Estimated by a model fitted to DFT

estimated r2SCAN+rVV10 predicts that I41md NbAs(101) on R-3m TlErS2(0001) (remark: this method failed a lab check: work of separation) has a work of interfacial separation of 0.59 J/m2.

estimated r2SCAN+rVV10 gives trigonal Co₂AlSi₂(01-11)/ε-GaSe(0001) (remark: this method failed a lab check: work of separation) a work of interfacial separation of 0.38 J/m2.